Machine-learning estimates, not calculations

[ML-predicted DFT-r2SCAN] 3C-SiC, vacancy-assisted diffusion of substitutional chlorine on carbon sites, neutral: migration barrier = 3.83 eV
[ML-estimated DFT-HSE06] θ-Al₂O₃, niobium hopping between interstitial positions, +2 charge state: migration barrier = 1.46 eV